Approximate values from a learned model.

| compound | space group | method | width of the energy range where the principal components of Re ε differ in sign [eV] |
|---|---|---|---|
| Sr₁₄CaSn | #65 | ML-r2SCAN meta-GGA | 0.000 |
| Th₂Cu | #140 | ML-r2SCAN meta-GGA | 0.000 |